Estimated by a model fitted to DFT

monoclinic hafnia, complex of an interstitial Cu atom and an interstitial Cu atom
functional: ML-DFT-HSE06
remark: shallow levels aren't counted
(+4/+3) transition level below the conduction band: 3.84 eV

4H-silicon carbide [P6_3mc, no. 186], complex of an interstitial F atom and a Pt-on-Si substitution
functional: ML-DFT-HSE06
remark: shallow levels aren't counted
(-1/-2) double acceptor level above the valence band: 1.99 eV